Machine-learning estimates:

With ML-r²SCAN, we obtain for the Y-Mg-Al-Sn compound YMgAlSn₂ (P3m1) a characteristic Debye temperature Θ of 297 K.
Calculations on the Ta-Mo compound TaMo₃ (R-3m) with ML-r²SCAN yield a characteristic Debye temperature Θ of 404 K.